Machine-learning estimates for materials that may not exist (not simulated directly)

With ML-r2SCAN meta-GGA, we obtain for Sr₃LaGa₈Ag₆Pt₂ (P4̄m2) a plasma frequency of 4.47 eV.
Calculations on La3Mg7Rh4 (C2/m) with ML-r2SCAN meta-GGA yield a plasma frequency of 2.95 eV.
Calculations on Sc₃LaSe₂ (Immm) with ML-r2SCAN+rVV10, from the Fermi surface yield a directionally averaged Drude plasma energy of 2.78 eV.
With ML-r2SCAN meta-GGA, we obtain for Ba₃In₁₈Ni₁₆MoRu (Cmcm) a plasma frequency of 2.41 eV.
Calculations on Sr₂CuIn₃ (P2/m) with ML-r2SCAN+rVV10 yield a plasma frequency of 4.18 eV.
With ML-r2SCAN, from the Fermi surface, we obtain for Ta₄AlFeSiTc (Pm) a directionally averaged Drude plasma energy of 2.07 eV.
Calculations on Ba15Sb2Te6S4Br3 (P-4m2) with ML-r2SCAN+rVV10 yield a plasma frequency of 1.94 eV.
With ML-r2SCAN+rVV10, from the Fermi surface, we obtain for Sc₄S₆F (P4̄3m) a directionally averaged Drude plasma energy of 1.99 eV.